Please note that all values here are machine-learned estimates of the indicated method's results, not actual calculations or measurements. Some random noise has been added.

At the ML-r2SCAN level, the relaxed separation work for the Cd(0001)/B-terminated ScB2(11-21) interface with Cl at an areal density of 11.9 nm^-2 (remark: not checked against measurements) is 1.0 J/m².
Entry for the Rh(001)/ZrSiO4(101) junction incorporating F at 9.3 atoms per nm² (remark: this method failed a lab check: a work of adhesion's change between two substrates): ML-r2SCAN+rVV10 relaxed adhesion energy (work per area to split the interface, minimized over which surface keeps the impurity) = 0.86 J/m².
If you need the relaxed film-substrate work of separation for Ni(001) bonded to β-gallia-type Ga2O3(010) with F at 7.3 atoms per nm² in between (remark: not checked against measurements), ML-r2SCAN gives 0.99 J/m².
This section concerns Pd(111) on TiN(110) with 13.6 atoms of Mn per square nanometre between them (remark: not checked against measurements), whose interfacial work of separation (both surfaces relaxed, impurity retained by the one that binds it more strongly) in ML-r2SCAN is 4.2 J/m².
The predicted relaxed work of separation for the Cu3Au(111)/tetragonal zirconia-type ZrO2(101) interface after the addition of 1/4 ML of Cl (remark: this method failed a lab check: a work of adhesion's change between two substrates), using ML-r2SCAN+rVV10, is 0.43 J/m².
The ML-r2SCAN+rVV10 prediction for the relaxed adhesion energy (work per area to split the interface, minimized over which surface keeps the impurity) of W(110) deposited over 12.0 H atoms per square nanometre on NbB(010) (remark: this method has passed no lab check, and failed one on pairs that react) is about 3.92 J/m².
In this work, the relaxed separation energy per unit area for the Sn(100)/LiTaO3(11-20) stack with 0.42 ML of C between the layers (remark: not checked against measurements) at the ML-r2SCAN level is 0.60 J/m².
The ML-r2SCAN+rVV10 functional places the relaxed work of separation (impurity left on the energetically preferred surface) for the Cr(110)/baddeleyite-type HfO2(111) junction incorporating 12.3 atoms/nm² of H (remark: this method failed a lab check: a work of adhesion's change between two substrates) at about 0.9 J/m².
For a system consisting of HfN(001) covered first with 3.9e14 Zr atoms per square centimetre and then with Cu(111) (remark: this method has passed no lab check, and failed one on pairs that react), the ML-r2SCAN+rVV10 work of separation is about 3.40 J/m².
Based on ML-r2SCAN+rVV10, the relaxed separation work (lower of the values for leaving the impurity on the film or on the substrate) for Ir(111) in contact with tetragonal zirconia-type ZrO2(101) across an interface containing H at a coverage of 0.14 ML (remark: this method failed a lab check: a work of adhesion's change between two substrates) is estimated at about 1.1 J/m².
The entry for the Ni(001)-on-CaF2(111) interface carrying an amount of S equivalent to 0.13 ML (remark: this method failed a lab check: a work of adhesion's change between two substrates) records the ML-r2SCAN+rVV10 interfacial work of separation as 0.43 J/m².
Going by ML-r2SCAN+rVV10, the impurity-modified work of separation for Sn(100) on TiSi(001) with 1.4e15 B atoms per square centimetre trapped beneath the film (remark: this method has passed no lab check, and failed one on pairs that react) should be 1.3 J/m².
[ML-r2SCAN+rVV10] The relaxed work of separation (cost per unit area of detaching the film, with the impurity on the more favourable face) for KTaO3(110) coated with Ni(111), with 3.3e14 H atoms per square centimetre at the boundary (remark: this method failed a lab check: a work of adhesion's change between two substrates) is about 1.0 J/m².
